{"formula": "Li2ZrF6(10-10)/NiWO4(120) interface, fit 2", "xc": "ML-r2SCAN+rVV10", "remark": "this method failed a lab check", "interfacial work of separation [J m-2]": 0.58}
{"formula": "NiAl(110)/tetragonal BaTiO3(110) interface", "xc": "ML-r2SCAN+rVV10", "remark": "this method failed a lab check", "interfacial work of separation [J m-2]": 1.30}
{"formula": "CuTe(001)/CuRhO2(01-12) interface", "xc": "ML-r2SCAN+rVV10", "remark": "this method failed a lab check", "interfacial work of separation [J m-2]": 0.63}
{"formula": "Pbca ZnAs(010) on P42/mnm SnO2(110), fit 3", "xc": "ML-r2SCAN+rVV10", "remark": "this method failed a lab check", "interfacial work of separation [J m-2]": 1.18}
{"formula": "InSb(111)A/LiO(0001) interface", "xc": "ML-r2SCAN+rVV10", "remark": "this method failed a lab check", "interfacial work of separation [J m-2]": 1.13}
{"formula": "P-3m1 Mg3Sb2(0001) on I4/mcm Cr5B3(001)", "xc": "ML-r2SCAN+rVV10", "remark": "this method failed a lab check", "interfacial work of separation [J m-2]": 2.82}
{"formula": "AlAs(111)A/Si2N2O(010) interface", "xc": "ML-r2SCAN+rVV10", "remark": "this method failed a lab check", "interfacial work of separation [J m-2]": 2.00}
{"formula": "Cr2O3(01-12)/TlI(010) interface", "xc": "ML-r2SCAN+rVV10", "remark": "this method failed a lab check", "interfacial work of separation [J m-2]": 0.55}
{"formula": "Fe3Al(111)/BaPdS2(010) interface", "xc": "ML-r2SCAN+rVV10", "remark": "this method failed a lab check", "interfacial work of separation [J m-2]": 2.13}
{"formula": "P-6m2 WN(10-10) on Pm-3m BaSnO3(100)", "xc": "ML-r2SCAN+rVV10", "remark": "this method failed a lab check", "interfacial work of separation [J m-2]": 1.85}
{"formula": "Ra(110)/ZnTe(110) interface", "xc": "ML-r2SCAN+rVV10", "remark": "this method failed a lab check", "interfacial work of separation [J m-2]": 1.11}
{"formula": "Ag(100)/Si2N2O(100) interface", "xc": "ML-r2SCAN+rVV10", "remark": "this method failed a lab check", "interfacial work of separation [J m-2]": 1.77}
{"formula": "P-3m1 PdTe2(0001) on Pm-3m BaSnO3(110), fit 4", "xc": "ML-r2SCAN+rVV10", "remark": "this method failed a lab check", "interfacial work of separation [J m-2]": 0.54}
{"formula": "Ni3S2(10-11)/SiGe(110) interface", "xc": "ML-r2SCAN+rVV10", "remark": "this method failed a lab check", "interfacial work of separation [J m-2]": 1.52}
{"formula": "Ag(111)/cubic CsPbBr3(100) interface", "xc": "ML-r2SCAN+rVV10", "remark": "this method failed a lab check", "interfacial work of separation [J m-2]": 0.57}
{"formula": "Ta2N(0001)/BiNbO4(110) interface", "xc": "ML-r2SCAN+rVV10", "remark": "this method failed a lab check", "interfacial work of separation [J m-2]": 3.52}
{"formula": "KO(110)/Sr4P2O(001) interface", "xc": "ML-r2SCAN+rVV10", "remark": "this method failed a lab check", "interfacial work of separation [J m-2]": 0.73}
{"formula": "ErSb(100)/tetragonal ZrO2(100) interface", "xc": "ML-r2SCAN+rVV10", "remark": "this method failed a lab check", "interfacial work of separation [J m-2]": 1.08}
{"formula": "Ba3SiO5(001)/GaAs(110) interface", "xc": "ML-r2SCAN+rVV10", "remark": "this method failed a lab check", "interfacial work of separation [J m-2]": 0.91}
{"formula": "TiIr3(110)/BiTaO4(010) interface", "xc": "ML-r2SCAN+rVV10", "remark": "this method failed a lab check", "interfacial work of separation [J m-2]": 1.91}
{"formula": "TiB(101)/TaB2(0001) interface, fit 3", "xc": "ML-r2SCAN+rVV10", "remark": "this method failed a lab check", "interfacial work of separation [J m-2]": 5.72}
{"formula": "Fm-3m CoSi2(111) on Pm-3m LaAlO3(100)", "xc": "ML-r2SCAN+rVV10", "remark": "this method failed a lab check", "interfacial work of separation [J m-2]": 1.72}
{"formula": "LaOF(101)/Cs2HgO2(001) interface", "xc": "ML-r2SCAN+rVV10", "remark": "this method failed a lab check", "interfacial work of separation [J m-2]": 0.27}
{"formula": "F-43m HoNiSb(110) on P63mc CdSe(10-10)", "xc": "ML-r2SCAN+rVV10", "remark": "this method failed a lab check", "interfacial work of separation [J m-2]": 1.26}